formula; method; remark; result
CaS(100) [Fm-3m]/Co3O4(110) [Fd-3m] interface; ML-r2SCAN+rVV10 with HSE06 band edges; -; valence-band offset (CaS minus Co3O4) 0.61 eV
I-4 Cu2ZnSnS4(100) on P42/ncm AuI(001); ML-r2SCAN+rVV10 with HSE06 band edges; -; valence-band offset (Cu2ZnSnS4 minus AuI) -0.79 eV
P-3m1 La2O3(0001) on C2/c Bi2Se3O10(11-1); ML-r2SCAN+rVV10 with HSE06 band edges; -; valence-band offset (La2O3 minus Bi2Se3O10) 1.00 eV
Ag2BaS2(0001) [P-3m1]/Y2MoO6(110) [C2/c] interface; ML-r2SCAN+rVV10 with HSE06 band edges; -; valence-band offset (Ag2BaS2 minus Y2MoO6) 1.93 eV
ZnS(110) [F-43m]/ZnWO4(010) [P2/c] interface; ML-r2SCAN+rVV10 with HSE06 band edges; -; valence-band offset (ZnS minus ZnWO4) 1.88 eV
Pb2ZrTiO6(100) [I4mm] [perovskite (110)]/Mg2Sn(111) [Fm-3m] interface; ML-r2SCAN+rVV10 with HSE06 band edges; -; valence-band offset (Pb2ZrTiO6 minus Mg2Sn) -3.20 eV
As2Se3(010) [P21/c]/InGaAs2(001) [P-4m2] [zincblende (100)] interface; ML-r2SCAN+rVV10 with HSE06 band edges; -; valence-band offset (As2Se3 minus InGaAs2) -1.19 eV
Li3As(0001) [P63/mmc]/La2O3(0001) [P-3m1] interface; ML-r2SCAN+rVV10 with HSE06 band edges; -; valence-band offset (Li3As minus La2O3) 2.89 eV
Cs2Se3(110) [Cmc21]/PbBr2(100) [Pnma] interface, coincidence cell 3; ML-r2SCAN+rVV10 with HSE06 band edges; -; valence-band offset (Cs2Se3 minus PbBr2) 2.01 eV
P42/mnm SnO2(110) on P21/c NdSe2(100); ML-r2SCAN+rVV10 with HSE06 band edges; 4f levels left out; valence-band offset (SnO2 minus NdSe2) -3.04 eV
Ba3As2O8(0001) [R-3m]/InPO4(011) [Cmcm] interface; ML-r2SCAN+rVV10 with HSE06 band edges; -; valence-band offset (Ba3As2O8 minus InPO4) 2.03 eV
SrO2(001) [I4/mmm]/BaMg2P2(0001) [P-3m1] interface; ML-r2SCAN+rVV10 with HSE06 band edges; -; valence-band offset (SrO2 minus BaMg2P2) -2.11 eV
YNiBi(100) [F-43m]/Zn2V2O7(111) [C2/m] interface; ML-r2SCAN+rVV10 with HSE06 band edges; -; valence-band offset (YNiBi minus Zn2V2O7) 3.34 eV
Pnma CaZrO3(010) on Pa-3 PtP2(100); ML-r2SCAN+rVV10 with HSE06 band edges; -; valence-band offset (CaZrO3 minus PtP2) -2.93 eV
NaF(100) [Fm-3m]/As2Te3(100) [C2/m] interface; ML-r2SCAN+rVV10 with HSE06 band edges; -; valence-band offset (NaF minus As2Te3) -3.74 eV
SiO2(10-10) [P3221]/MgPdF6(0001) [R-3] interface; ML-r2SCAN+rVV10 with HSE06 band edges; -; valence-band offset (SiO2 minus MgPdF6) 1.32 eV
Sr3P2O8(01-15) [R-3m]/Sr3Ti2O7(001) [I4/mmm] interface; ML-r2SCAN+rVV10 with HSE06 band edges; -; valence-band offset (Sr3P2O8 minus Sr3Ti2O7) -1.83 eV
Cu2ZnGeS4(001) [I-42m]/LaAlO3(01-12) [R-3c] interface; ML-r2SCAN+rVV10 with HSE06 band edges; -; valence-band offset (Cu2ZnGeS4 minus LaAlO3) 1.60 eV
Ba2PbO4(001) [I4/mmm]/AlF3(01-12) [R-3c] interface; ML-r2SCAN+rVV10 with HSE06 band edges; -; valence-band offset (Ba2PbO4 minus AlF3) 6.59 eV
MgO(100) [Fm-3m]/MgH2(110) [P42/mnm] interface; ML-r2SCAN+rVV10 with HSE06 band edges; -; valence-band offset (MgO minus MgH2) -0.14 eV
Si3N4(10-10) [P31c]/Li2Se(111) [Fm-3m] interface; ML-r2SCAN+rVV10 with HSE06 band edges; -; valence-band offset (Si3N4 minus Li2Se) -0.73 eV
PbTe(110) [Fm-3m]/GaAs(111)A [F-43m] interface, coincidence cell 3; ML-r2SCAN+rVV10 with HSE06 band edges; -; valence-band offset (PbTe minus GaAs) -0.19 eV
Pnma MoO3(100) on F-43m InSb(100), fit 2; ML-r2SCAN+rVV10 with HSE06 band edges; -; valence-band offset (MoO3 minus InSb) -2.93 eV
CuGaSe2(110) [I-42d]/CsBr(110) [Pm-3m] interface; ML-r2SCAN+rVV10 with HSE06 band edges; -; valence-band offset (CuGaSe2 minus CsBr) 2.04 eV